ML-r²SCAN with HSE06 band edges predicts that antimony incorporated on the silicon sublattice in ordered TiPtSn0.5Si0.5 in Pm (remark: further charges may be stable) has a transition level ε(+1/0) measured from the VBM of 1.34 eV. ML-HSE06 gives a silicon-on-beryllium antisite defect in SnBeSi2As4 in I-4 (remark: further charges may be stable) a transition level ε(+1/0) measured from the VBM of 0.67 eV. ML-HSE06 predicts that As on Ge's site in Ca3GeO in Pm-3m (remark: further charges may be stable) has a transition level ε(+1/0) measured from the VBM of 0.46 eV. ML-HSE06 predicts that an oxygen interstitial in orthorhombic Mo3In2O12 (remark: further charges may be stable) has a transition level ε(+1/0) measured from the VBM of 1.32 eV. ML-DD-RSH-CAM gives interstitial Mg in BaMg5N4 in P-3m1 (remark: further charges may be stable) a transition level ε(+1/0) measured from the VBM of 2.60 eV. ML-HSE06 predicts that a lutetium interstitial in ZnTlLuO3 in R3 (remark: further charges may be stable) has a transition level ε(+1/0) measured from the VBM of 2.92 eV. ML-HSE06 predicts that interstitial hydrogen in CrSe3 in P21/m (remark: further charges may be stable) has a transition level ε(+1/0) measured from the VBM of 0.40 eV. ML-DD-RSH-CAM gives chromium incorporated on the titanium sublattice in Sn2TiO4 in P42/mbc (remark: further charges may be stable) a transition level ε(+1/0) measured from the VBM of 0.01 eV. ML-r²SCAN with HSE06 band edges predicts that a lithium-on-titanium antisite defect in TiLi8O6 in R-3 (remark: further charges may be stable) has a transition level ε(+1/0) measured from the VBM of 0.99 eV. ML-r²SCAN with HSE06 band edges gives iodine incorporated on the oxygen sublattice in ordered Hf0.25Zr0.75O2 in P-1 (remark: further charges may be stable) a transition level ε(+1/0) measured from the VBM of 4.43 eV. ML-r²SCAN with HSE06 band edges predicts that fluorine incorporated on the oxygen sublattice in Y2SrO4 in Cmcm (remark: further charges may be stable) has a transition level ε(+1/0) measured from the VBM of 4.67 eV. ML-DD-RSH-CAM gives magnesium incorporated on the indium sublattice in InCaF5 in C2/c (remark: further charges may be stable) a transition level ε(+1/0) measured from the VBM of 2.80 eV. ML-HSE06 predicts that a gallium interstitial in GaCdTe2 in I-42d (remark: further charges may be stable) has a transition level ε(+1/0) measured from the VBM of 1.04 eV. ML-r²SCAN with HSE06 band edges predicts that a cobalt interstitial in FeCoLi3S4 in Cm (remark: further charges may be stable) has a transition level ε(+1/0) measured from the VBM of 1.65 eV. ML-r²SCAN with HSE06 band edges gives N on Sn's site in SnZnP2 in R3m (remark: further charges may be stable) a transition level ε(+1/0) measured from the VBM of 0.60 eV. ML-r²SCAN with HSE06 band edges predicts that a titanium vacancy in Ti3CeO8 in P-1 (remark: further charges may be stable) has a transition level ε(+1/0) measured from the VBM of 1.22 eV.